These calculated values have been blurred a little, so none is exact

monoclinic HfO2 (space group P21/c), nearest-neighbor pair of substitutional Zr on the Hf sublattice and Y at a Hf site
functional: approximate HSE06
remark: the host may rearrange around Y_Hf(+1)
binding energy (positive if they attract) (Y_Hf(+1) + Zr_Hf(0) → Y_Hf–Zr_Hf(+1)): 0.09 eV